Estimates for ideal, clean interfaces

Fm-3m NdSe(100) on Fm-3m Cu(110); ML-r2SCAN+rVV10; work of separation: 1.7 J/m²
face-centered cubic Pt(111)/tetragonal AgTaF6(001); ML-r2SCAN+rVV10 (remark: this method failed a lab check: work of separation); work of separation: 0.9 J/m²
R-3m MgB9N(0001) on P-3m1 BaMg2Sb2(0001); ML-r2SCAN+rVV10; work of separation: 1 J/m²
Pu2C3-type Y2C3(100)/cubic BaNbO3(100); ML-r2SCAN+rVV10; work of separation: 2.1 J/m²
cubic LaPd3(111)/cubic La(111); ML-r2SCAN+rVV10; work of separation: 2.3 J/m²
C2/m MgV2O6(001) on C2/c Nb2O5(001); ML-r2SCAN+rVV10; work of separation: 1.2 J/m²
monoclinic Pt3Si(10-1)/tetragonal SrTiN2(001); ML-r2SCAN+rVV10 (remark: this method failed a lab check: work of separation); work of separation: 1.9 J/m²
cubic TiIr3(100)/orthorhombic MoO3(100); ML-r2SCAN+rVV10 (remark: this method failed a lab check: work of separation); work of separation: 2.1 J/m²
Fm-3m Ir(111) on Fm-3m LuN(100); ML-r2SCAN+rVV10 (remark: this method failed a lab check: work of separation); work of separation: 2.4 J/m²
tetragonal FePt(101)/orthorhombic CoGe2(110); ML-r2SCAN+rVV10; work of separation: 3.1 J/m²
cubic Sc3InN(111)/cubic KCl(110); ML-r2SCAN+rVV10 (remark: this method failed a lab check: work of separation); work of separation: 0.8 J/m²
orthorhombic MgGeN2(010)/orthorhombic Sr2Si(001); ML-r2SCAN+rVV10; work of separation: 1.1 J/m²
Ir(111) on W-terminated WC(0001) (tungsten carbide structure); ML-r2SCAN+rVV10 (remark: this method has passed no lab check, and failed one on pairs that react); work of separation: 6.1 J/m²
tetragonal NbAs(001)/orthorhombic WP2(021); ML-r2SCAN+rVV10; work of separation: 3.7 J/m²
Im-3m V(110) on R-3c TeO3(01-12); ML-r2SCAN+rVV10 (remark: this method failed a lab check: work of separation); work of separation: 9 J/m²
hexagonal Ti2AlC(0001)/cubic LaPt2(111); ML-r2SCAN+rVV10; work of separation: 3.3 J/m²
hexagonal close-packed Os(0001)/anti-Ruddlesden-Popper Na4OI2(001); ML-r2SCAN+rVV10 (remark: this method failed a lab check: work of separation); work of separation: 0.5 J/m²
orthorhombic AlInN2(100) [wurtzite (11-20)]/orthorhombic TcP3(100); ML-r2SCAN+rVV10; work of separation: 2.2 J/m²
Fm-3m Al(100) on P42/mnm V8N(100); ML-r2SCAN+rVV10; work of separation: 4 J/m²
Pm-3m TmAu(110) on Fm-3m ThO2(110); ML-r2SCAN+rVV10 (remark: this method failed a lab check: work of separation); work of separation: 1.6 J/m²
cubic LaMg(110)/orthorhombic AlInN2(100) [wurtzite (11-20)]; ML-r2SCAN+rVV10 (remark: this method failed a lab check: work of separation); work of separation: 2.6 J/m²
hexagonal NiAs(10-11)/orthorhombic Nb2C(100); ML-r2SCAN+rVV10; work of separation: 3.8 J/m²
rhombohedral SbI3(01-12)/orthorhombic Ag2BaSnS4(100); ML-r2SCAN+rVV10; work of separation: 0.5 J/m²
Y(0001) on TaC(001) (rock salt structure); ML-r2SCAN+rVV10 (remark: this method has passed no lab check, and failed one on pairs that react); work of separation: 2.9 J/m²
orthorhombic GeAsSe(001)/monoclinic TaON(100); ML-r2SCAN+rVV10; work of separation: 0.3 J/m²
inverse perovskite Ti3InN(100)/hexagonal InN(10-10); ML-r2SCAN+rVV10 (remark: this method failed a lab check: work of separation); work of separation: 2.8 J/m²
cubic LaPt2(100)/orthorhombic Ti9Se2(010); ML-r2SCAN+rVV10; work of separation: 2.5 J/m²
face-centered cubic Ac(111)/rhombohedral ZnTiO3(0001); ML-r2SCAN+rVV10 (remark: this method failed a lab check: work of separation); work of separation: 2 J/m²
Pm-3m Ba3SnO(111) on Pm-3m SrTl(100); ML-r2SCAN+rVV10; work of separation: 1.4 J/m²
L12 PaIr3(111)/hexagonal NbN(10-10); ML-r2SCAN+rVV10; work of separation: 2.8 J/m²
tetragonal CuGaS2(110)/cubic BN(110); ML-r2SCAN+rVV10; work of separation: 0.8 J/m²
rhombohedral Th3N4(0001)/α-GaGeTe(0001); ML-r2SCAN+rVV10; work of separation: 0.6 J/m²